orthorhombic Al4Si2S9 (space group Fddd, #70) | ML-r2SCAN (remark: without LO-TO splitting) | highest zone-center phonon: 577 cm-1
Sr2YSbO6 (space group R-3) | ML-r2SCAN (remark: without LO-TO splitting) | highest zone-center phonon: 766 cm-1
monoclinic BaNi4PbF14 (space group C2/c, #15) | ML-r2SCAN (remark: without LO-TO splitting) | highest zone-center phonon: 519 cm-1
MgHgZnF6 (space group P312) | ML-r²SCAN+rVV10 (remark: without LO-TO splitting) | highest zone-center phonon: 486 cm-1
GdTb2Ga (space group Fm-3m) | ML-r2SCAN (remark: without LO-TO splitting) | highest zone-center phonon: 136 cm-1
rhombohedral CdGe2(BO3)2 (space group R-3, #148) | ML-HSE06 (remark: without LO-TO splitting) | highest zone-center phonon: 1311 cm-1
triclinic Li3SiSe4 (space group P-1, #2) | ML-r²SCAN+rVV10 (remark: without LO-TO splitting) | highest zone-center phonon: 492 cm-1
rhombohedral LaCuF6 (space group R-3, #148) | ML-r2SCAN (remark: without LO-TO splitting) | highest zone-center phonon: 558 cm-1
triclinic AuAlTe2 (space group P-1, #2) | ML-r²SCAN+rVV10 (remark: without LO-TO splitting) | highest zone-center phonon: 356 cm-1
hexagonal TiB5 (space group P6/mmm, #191) | ML-r2SCAN (remark: without LO-TO splitting) | highest zone-center phonon: 1071 cm-1
tetragonal HgZnSe2 (space group I-42d, #122) | ML-r2SCAN (remark: without LO-TO splitting) | highest zone-center phonon: 213 cm-1
monoclinic CsGaO2 (space group C2/c, #15) | ML-r²SCAN+rVV10 (remark: without LO-TO splitting) | highest zone-center phonon: 753 cm-1
tetragonal SrMg4Si3 (space group P4/mmm, #123) | ML-r2SCAN (remark: without LO-TO splitting) | highest zone-center phonon: 379 cm-1
triclinic Cs3V3ZnFe2CuO14 (space group P-1, #2) | ML-r2SCAN (remark: without LO-TO splitting) | highest zone-center phonon: 930 cm-1
PbY2S4 (space group Pnma) | ML-r2SCAN (remark: without LO-TO splitting) | highest zone-center phonon: 335 cm-1
CsAc(SO4)2 (space group P21/m) | ML-r2SCAN (remark: without LO-TO splitting) | highest zone-center phonon: 1241 cm-1